Estimates for ideal, clean interfaces

Pmc21 InGaN2(100) [wurtzite (11-20)] on F-43m CuI(110) by estimated r2SCAN+rVV10 → work of separation 0.8 J/m²
F-43m indium arsenide (100)/Fm-3m magnesium selenide (100) by estimated r2SCAN+rVV10 → work of separation 0.4 J/m²